Note: every value here is a machine-learned estimate of the named method's result; none was calculated or measured. Some random noise has been added.

This section concerns an overlayer of K(110) on TiSi(001) with 6.4 atoms of C per square nanometre at the buried interface (remark: not checked against measurements), whose relaxed film-substrate work of separation in ML-predicted r2SCAN meta-GGA is 0.9 J m-2.
Going by ML-predicted r2SCAN meta-GGA, the separation energy per unit area (after relaxation, impurity kept on the side that minimizes the energy) for Ni(001) on rutile-structured TiO2(110) with O at 0.77 monolayer coverage trapped beneath the film (remark: not checked against measurements) should be 0.6 J m-2.
In the ML-predicted r2SCAN meta-GGA description of a film of Ru(0001) on Hf-ended HfB2(0001) with C impurities at 1.3e15 cm⁻² at the interface (remark: not checked against measurements), the relaxed work of separation is 3.48 J m-2.
Using ML-predicted r2SCAN meta-GGA, we find that the relaxed work of separation (cost per unit area of detaching the film, with the impurity on the more favourable face) for Ir(111)/PtCoO2(11-20) with 9.5 atoms/nm² of F between film and substrate (remark: not checked against measurements) is 1.48 J m-2.
For La(001) bonded to YF3(010) with B at 1.67 monolayer coverage in between (remark: not checked against measurements), the work of separation after relaxation expected from ML-predicted r2SCAN meta-GGA is 1.1 J m-2.
The entry for W(110) on Si-ended CoSi(111) with a sheet density of 9.0e14 N atoms per cm² where the two meet (remark: not checked against measurements) records the ML-predicted r2SCAN meta-GGA relaxed work of adhesion as about 2.1 J m-2.
The ML-predicted r²SCAN+rVV10 functional places the relaxed work of separation (impurity left on the energetically preferred surface) for a film of CuPd(110) on Sr-ended SrVO3(001) with 11.0 atoms/nm² of H at the interface (remark: this method has passed no lab check, and failed one on pairs that react) at 1.4 J m-2.
The ML-predicted r²SCAN+rVV10 functional places the work of separation (relaxed, with the impurity staying on whichever surface gives the lower energy) for Os(0001) on ZrO2-ended BaZrO3(001) with N at 0.59 monolayer coverage between them (remark: this method failed a lab check: a work of adhesion's change between two substrates) at 1.1 J m-2.
For a system consisting of CuPd(110) in contact with PdCoO2(01-12) across an interface containing Si impurities at 1.4e15 cm⁻² (remark: not checked against measurements), the ML-predicted r2SCAN meta-GGA relaxed work of adhesion is 2.1 J m-2.
The ML-predicted r2SCAN meta-GGA result for the impurity-modified work of separation of a layer of RuAl(110) on a substrate of baddeleyite-structured ZrO2(111) with Mg at a coverage of 0.62 ML sandwiched between them (remark: not checked against measurements) is 1.3 J m-2.
For the relaxed separation work (lower of the values for leaving the impurity on the film or on the substrate) of a film of Al(001) on B-ended AlB2(0001) with 3.2 atoms/nm² of N at the interface (remark: not checked against measurements), ML-predicted r2SCAN meta-GGA yields 1.9 J m-2.
ML-predicted r²SCAN+rVV10 predicts the impurity-modified work of separation for AgMg(110) in contact with N-ended Ta2N(11-21) across an interface containing S at a dose of 6.9e14 cm^-2 (remark: this method has passed no lab check, and failed one on pairs that react) to be about 1.43 J m-2.
